Machine-learning estimates, not calculations

crystal & functional & remark & work of separation [J m⁻²] \\
\hline
Al5C3N (0001) (P63/mmc) deposited on K2PtCl6 (111) (Fm-3m) & ML-r2SCAN+rVV10 & - & 0.6 \\
Pmmn RuB$_{2}$(110)/Pnma PrScO$_{3}$(100) interface & ML-r2SCAN+rVV10 & this method failed a lab check: work of separation & 2 \\
P$\bar{6}$m2 ZrTe(10$\bar{1}$0)/I4$_{1}$md NbAs(001) interface & ML-r2SCAN+rVV10 & - & 2.2 \\
P6$_{3}$/mmc Tc(10$\bar{1}$0)/Pnma Ru$_{4}$Si$_{3}$(001) interface & ML-r2SCAN+rVV10 & - & 4.3 \\
Mo(110) on top of C49-type TiSi$_{2}$(010) & ML-r2SCAN+rVV10 & this method has passed no lab check, and failed one on pairs that react & 4.4 \\
Fm$\bar{3}$m LaH$_{2}$(110)/Im$\bar{3}$m Cr(100) interface & ML-r2SCAN+rVV10 & - & 1.4 \\